# Properties predicted by machine learning for known or invented materials (not simulated directly)

compound	symmetry	system	theory	remark	charge-state transition level (+/0) referenced to the VBM [eV]
Al₃InO₆	P2₁	Oᵢ defect	ML-hybrid DFT (HSE06)	further charges may be stable	1.00